| crystal | method | remark | result |
|---|---|---|---|
| P63/mmc K3P(10-10)/Fd-3m ZnGa2O4(100) interface | ML-r2SCAN+rVV10 with HSE06 band edges | - | barrier height for holes going from K3P to ZnGa2O4 3.6 eV |
| Fm-3m CdO(100)/Pmn21 Cu2CdGeS4(110) interface | ML-r2SCAN+rVV10 with HSE06 band edges | - | barrier height for holes going from CdO to Cu2CdGeS4 -0.7 eV |
| P63mc AlN(10-10) on Imma Zn2SnO4(011) [spinel (111)] | ML-r2SCAN+rVV10 with HSE06 band edges | - | barrier height for holes going from AlN to Zn2SnO4 0.8 eV |
| Fm-3m NaBr(100)/F-43m InP(111)B interface | ML-r2SCAN+rVV10 with HSE06 band edges | - | barrier height for holes going from NaBr to InP -2.4 eV |
| Pnma SrGd2O4(001)/Fm-3m LaN(100) interface | ML-r2SCAN+rVV10 with HSE06 band edges | 4f levels left out | barrier height for holes going from SrGd2O4 to LaN -2.5 eV |
| P41212 MgAs4(100)/Pnma CaMnO3(010) interface | ML-r2SCAN+rVV10 with HSE06 band edges | - | barrier height for holes going from MgAs4 to CaMnO3 1.7 eV |
| P21/c SrNb2O6(101)/I-42d CuInSe2(101) interface | ML-r2SCAN+rVV10 with HSE06 band edges | - | barrier height for holes going from SrNb2O6 to CuInSe2 -3.1 eV |
| P43212 ZnP2(001)/Pm-3m LaAlO3(110) interface | ML-r2SCAN+rVV10 with HSE06 band edges | - | barrier height for holes going from ZnP2 to LaAlO3 2.7 eV |
| Cmc21 Cs2Se3(110)/P4/nmm WO3(001) interface | ML-r2SCAN+rVV10 with HSE06 band edges | - | barrier height for holes going from Cs2Se3 to WO3 1.7 eV |
| F-43m GaAs(100)/P212121 BeO2H2(011) interface | ML-r2SCAN+rVV10 with HSE06 band edges | - | barrier height for holes going from GaAs to BeO2H2 4.7 eV |
| F-43m BAs(110)/R3m InSe(0001) interface | ML-r2SCAN+rVV10 with HSE06 band edges | - | barrier height for holes going from BAs to InSe 0.3 eV |
| Pmn21 Cu3AsS4(010)/I-4 InPS4(100) interface | ML-r2SCAN+rVV10 with HSE06 band edges | - | barrier height for holes going from Cu3AsS4 to InPS4 1.7 eV |
| Fm-3m PbSe(110)/Pnma Sr3SiO(100) interface | ML-r2SCAN+rVV10 with HSE06 band edges | - | barrier height for holes going from PbSe to Sr3SiO -0.8 eV |
| R-3m Ba3As2O8(0001) on Pm-3m BaSnO3(100), fit 3 | ML-r2SCAN+rVV10 with HSE06 band edges | - | barrier height for holes going from Ba3As2O8 to BaSnO3 -0.9 eV |
| Pnma SrIn2O4(001) on R-3m GaGeTe(0001) | ML-r2SCAN+rVV10 with HSE06 band edges | - | barrier height for holes going from SrIn2O4 to GaGeTe -2.2 eV |
| P63mc PbI2(0001)/P63mc GaN(10-10) interface | ML-r2SCAN+rVV10 with HSE06 band edges | - | barrier height for holes going from PbI2 to GaN -0.4 eV |
| P63mc AlN(10-10)/F-43m ScPtSb(100) interface | ML-r2SCAN+rVV10 with HSE06 band edges | - | barrier height for holes going from AlN to ScPtSb -3.1 eV |
| I-42d ZnSnP2(110)/P42/mnm SnO2(100) interface | ML-r2SCAN+rVV10 with HSE06 band edges | - | barrier height for holes going from ZnSnP2 to SnO2 2.7 eV |
| F-43m InAs(110)/I-42d CuGaSe2(110) interface | ML-r2SCAN+rVV10 with HSE06 band edges | - | barrier height for holes going from InAs to CuGaSe2 0.2 eV |
| Pnma LaGaO3(001)/Ia-3 Gd2O3(110) interface | ML-r2SCAN+rVV10 with HSE06 band edges | 4f levels left out | barrier height for holes going from LaGaO3 to Gd2O3 -0.2 eV |
| Fm-3m CaTe(100)/Immm RbO(011) interface | ML-r2SCAN+rVV10 with HSE06 band edges | - | barrier height for holes going from CaTe to RbO -1.1 eV |
| Ia-3 Y2O3(110)/P-3m1 Tm2O2S(01-11) interface | ML-r2SCAN+rVV10 with HSE06 band edges | 4f levels left out | barrier height for holes going from Y2O3 to Tm2O2S -1.5 eV |
| F-43m InP(100)/Fmmm Rb2P3(001) interface | ML-r2SCAN+rVV10 with HSE06 band edges | - | barrier height for holes going from InP to Rb2P3 -0.6 eV |
| P21/c Pb2O3(100) on Pnma SrSnO3(001) | ML-r2SCAN+rVV10 with HSE06 band edges | - | barrier height for holes going from Pb2O3 to SrSnO3 1.4 eV |
| P63mc InN(10-10)/Pm-3m SrTiO3(110) interface | ML-r2SCAN+rVV10 with HSE06 band edges | - | barrier height for holes going from InN to SrTiO3 1.5 eV |
| Cmcm Ca3VN3(010)/I4/mmm Ba4Sb2O(001) interface | ML-r2SCAN+rVV10 with HSE06 band edges | - | barrier height for holes going from Ca3VN3 to Ba4Sb2O -0.5 eV |
| P4/nmm SrTiN2(001)/P63mc BeO(10-10) interface | ML-r2SCAN+rVV10 with HSE06 band edges | - | barrier height for holes going from SrTiN2 to BeO 3.4 eV |
| Fm-3m NdN(100)/Fm-3m HgS(111) interface | ML-r2SCAN+rVV10 with HSE06 band edges | 4f levels left out | barrier height for holes going from NdN to HgS 0.3 eV |
| Pm-3m KHgF3(100)/Fd-3m C(100) interface | ML-r2SCAN+rVV10 with HSE06 band edges | - | barrier height for holes going from KHgF3 to C -0.4 eV |
| P42/nmc HfO2(100)/Fd-3m Mg2GeO4(110) interface | ML-r2SCAN+rVV10 with HSE06 band edges | - | barrier height for holes going from HfO2 to Mg2GeO4 0.2 eV |
| Cmcm InVO4(010)/F-43m AlAs(110) interface | ML-r2SCAN+rVV10 with HSE06 band edges | - | barrier height for holes going from InVO4 to AlAs -2.8 eV |
| P4/nmm CaHI(001)/R-3m RbErS2(10-11) interface | ML-r2SCAN+rVV10 with HSE06 band edges | 4f levels left out | barrier height for holes going from CaHI to RbErS2 -1.2 eV |